crystal, symmetry, case, functional, remark, ε(0/+) − E_v [eV]
Y4Cd5Te6Se5, C2/c, interstitial Te, ML-r2SCAN+rVV10 with HSE06 band edges, further charges may be stable, 0.35
rhombohedral zinc oxide (ZnO), "R3m, rhombohedral", zinc self-interstitial (Zn_i), ML-r2SCAN with HSE06 band edges, further charges may be stable, 2.47